# Learned estimates of DFT results for possibly hypothetical materials

crystal  symmetry  system  method  result
PtWBr2O2  Pm, monoclinic  -  ML-r2SCAN+D4  mean lattice thermal conductivity with one isotope of each element at 300 K by the Boltzmann equation in r2SCAN 8.4 W/(m K)
CsNaPuSe3  C2/c, monoclinic  -  ML-r²SCAN  mean lattice thermal conductivity with one isotope of each element at 300 K by the Boltzmann equation in r2SCAN 0.97 W/(m K)
BaCu2HfSe4  C2/c  at 300 K  ML-r2SCAN+rVV10  isotopically pure lattice thermal conductivity 0.83 W/(m K)
In2SiTe  I-42d, tetragonal  temperature: 300  ML-r²SCAN  mean lattice thermal conductivity with one isotope of each element at 300 K by the Boltzmann equation in r2SCAN 6.5 W/(m K)
Re4SbSe8Br2  Pa-3  temperature: 300  ML-r2SCAN+rVV10  mean lattice thermal conductivity with one isotope of each element at 300 K by the Boltzmann equation in r2SCAN 1.00 W/(m K)
YZnPO  R-3m, rhombohedral  T = 300 K  ML-r²SCAN  isotopically pure lattice thermal conductivity 8.5 W/(m K)
SrSmSbS4  Pnma, orthorhombic  T = 300 K  ML-r2SCAN+rVV10  isotopically pure lattice thermal conductivity 1.40 W/(m K)
Ag2AlBSe4  I-4  at 300 K  ML-r²SCAN  isotopically pure lattice thermal conductivity 0.69 W/(m K)
AuGaZrO4  Cm  -  ML-r2SCAN+rVV10  mean lattice thermal conductivity with one isotope of each element at 300 K by the Boltzmann equation in r2SCAN 6.6 W/(m K)
Ba4SeTe3  Pm, monoclinic  -  ML-r²SCAN  mean lattice thermal conductivity with one isotope of each element at 300 K by the Boltzmann equation in r2SCAN 2.57 W/(m K)
Cd3MnFe4Ga4S16  P1  at 300 K  ML-r²SCAN  isotopically pure lattice thermal conductivity 4.9 W/(m K)
Al2GeO5  Pnma, orthorhombic  T = 300 K  ML-r²SCAN  isotopically pure lattice thermal conductivity 15.3 W/(m K)
MgCoIrO4  P4122  at 300 K  ML-r2SCAN+U  isotopically pure lattice thermal conductivity 20.7 W/(m K)
Sr2ZnSbAs  P21/m, monoclinic  T = 300 K  ML-r2SCAN+rVV10  isotopically pure lattice thermal conductivity 1.78 W/(m K)
RbYbO2  R-3m, rhombohedral  T = 300 K  ML-r²SCAN  isotopically pure lattice thermal conductivity 9.6 W/(m K)
Sb2GeTe  P1  temperature: 300  ML-r2SCAN+rVV10  mean lattice thermal conductivity with one isotope of each element at 300 K by the Boltzmann equation in r2SCAN 2.75 W/(m K)
SrAg2CuF6  P21/c, monoclinic  T = 300 K  ML-r²SCAN  isotopically pure lattice thermal conductivity 0.84 W/(m K)
zinc hexafluoroarsenate  P-1, triclinic  T = 300 K  ML-r2SCAN+rVV10  isotopically pure lattice thermal conductivity 1.62 W/(m K)
NiScAlS4  Imma, orthorhombic  T = 300 K  ML-r²SCAN  isotopically pure lattice thermal conductivity 10.0 W/(m K)
calcium pyrotantalate  P21, monoclinic  temperature: 300  ML-r²SCAN  mean lattice thermal conductivity with one isotope of each element at 300 K by the Boltzmann equation in r2SCAN 2.56 W/(m K)
MgZnScAlS5  Pm  at 300 K  ML-r2SCAN+rVV10  isotopically pure lattice thermal conductivity 8.3 W/(m K)
Cd5Ga2Te8  I-4m2, tetragonal  -  ML-r²SCAN  mean lattice thermal conductivity with one isotope of each element at 300 K by the Boltzmann equation in r2SCAN 2.41 W/(m K)
Sr2CaSb2  P-3m1, trigonal  T = 300 K  ML-r2SCAN+rVV10  isotopically pure lattice thermal conductivity 1.33 W/(m K)
NH4SmI4  P2/c, monoclinic  temperature: 300  ML-r²SCAN  mean lattice thermal conductivity with one isotope of each element at 300 K by the Boltzmann equation in r2SCAN 0.63 W/(m K)